These calculated values have been blurred a little, so none is exact

Calculations on Hf on Ga's site next to interstitial O in beta-Ga2O3 (space group C2/m) with approximate DFT-HSE06 yield a binding energy (neutral defects, isolated defects minus complex) of 1.77 eV.
Calculations on the sodium-sulfur pair (NaZn–SO) in ZnO with approximate DFT-HSE06 (remark: a level of Na_Zn may be missing; the host may rearrange around S_O(+2)) yield a binding energy ((Na_{Zn}–S_{O})^+1 formed from Na_{Zn}^-1 + S_{O}^+2, isolated defects minus complex) of 1.57 eV.
Calculations on the hydrogen-nitrogen pair (H_{i}–N_{i}) in baddeleyite-type HfO2 with approximate DFT-HSE06 (remark: the host may rearrange around H_i–N_i(-4); H_i–N_i(-4) may not be converged; H_i–N_i can rearrange into a lower defect; N_i(-3) can rearrange into a lower defect; the host may rearrange around N_i(-3); N_i can rearrange into a lower defect) yield a binding energy ((H_{i}–N_{i})^-4 formed from H_{i}^-1 + N_{i}^-3, isolated defects minus complex) of 0.07 eV.